Neural-network predictions for possibly hypothetical materials (not simulated directly)

P4/nmm BiOI(001) on Fm-3m CaF2(111) by ML-r²SCAN+rVV10 (remark: this method failed a lab check) → ideal work of separation 0.2 J m-2
P63/mmc Ti2AlN(10-10) on Pmna PdP2O6(210) by ML-r²SCAN+rVV10 (remark: this method failed a lab check) → ideal work of separation 2.1 J m-2
Pm-3m YbIn(111) on I4/mmm Bi2O2Te(101), fit 2 by ML-r²SCAN+rVV10 (remark: this method failed a lab check) → ideal work of separation 2.0 J m-2
I4/mmm TiH2(101) on Immm Rb2PtS2(011), fit 2 by ML-r²SCAN+rVV10 (remark: this method failed a lab check) → ideal work of separation 0.4 J m-2